Crystal	Space group	Functional	Remark	Result
BaMg2In2	P4/nmm	ML-DFT-r2SCAN	-	electron-phonon resistivity at 300 K 27.8 μΩ-cm
P-6m2 WC(10-10) on Fm-3m BaO(100)	-	ML-r2SCAN+rVV10 with HSE06 band edges	this method failed a lab check	φ_Bn 2.47 eV